These calculated values have been blurred a little, so none is exact.

Using approximate DFT-r2SCAN, we find that the impurity segregation energy (interface minus bulk GaAs) for In in place of Al or Ga at the interface of Al0.25Ga0.75As on GaAs(001) (1.56×10¹⁴ per cm²) is about -0.01 eV.
We consider Al- or Ga-site Mg at the AlAs-on-GaAs(001) interface (1.56 x 10^14 cm^-2), for which the approximate DFT-HSE06 impurity segregation energy (interface minus bulk AlAs) is about -0.13 eV.
If you need the impurity segregation energy (interface minus bulk GaAs) for interstitial copper at the interface of GaAs grown on (001)-oriented germanium (1.55 x 10^14 cm^-2) (remark: another sort of site lies lower), approximate DFT-r2SCAN gives -0.28 eV.
We report the approximate DFT-r2SCAN impurity segregation energy (interface minus bulk Al0.25Ga0.75N) for O in place of N at the interface of Al0.25Ga0.75N on GaN(0001) (0.95×10¹⁴ per cm²) as 0.06 eV.
When Mg in place of Ge or Si at the interface of Si0.5Ge0.5 on Ge(001) (1.55×10¹⁴ per cm²) (remark: the alloy is an ordered stand-in) is treated with approximate DFT-HSE06, the impurity segregation energy (interface minus bulk Si0.5Ge0.5) is about -0.40 eV.
For the energy change on moving the impurity from bulk silicon to the interface of interstitial sodium at the interface of Si0.5Ge0.5 grown on (111)-oriented silicon (1.95 x 10^14 cm^-2) (remark: the alloy is an ordered stand-in), approximate DFT-r2SCAN yields -0.25 eV.
Approximate DFT-r2SCAN energy change on moving the impurity from bulk silicon to the interface for the GaP/Si(001) heterojunction with Sb replacing an interfacial Si atom (1.69 x 10^14 cm^-2): 0.06 eV.
Going by approximate DFT-HSE06, the impurity segregation energy (interface minus bulk In0.5Ga0.5As) for As- or P-site C at the In0.5Ga0.5As-on-InP(001) interface (1.43 x 10^14 cm^-2) should be about 0.07 eV.
What does approximate DFT-r2SCAN give for the impurity segregation energy (interface minus bulk Si0.5Ge0.5) of Sb in place of Ge or Si at the interface of Si0.5Ge0.5 on Si(001) (0.84×10¹⁴ per cm²) (remark: the alloy is an ordered stand-in)? about -0.1 eV.
Here the impurity segregation energy (interface minus bulk Si0.5Ge0.5) for the Si0.5Ge0.5/Si(111) heterojunction with As on an interfacial Ge or Si site (1.95 x 10^14 cm^-2) (remark: the alloy is an ordered stand-in) is given by approximate DFT-r2SCAN as about -0.17 eV.
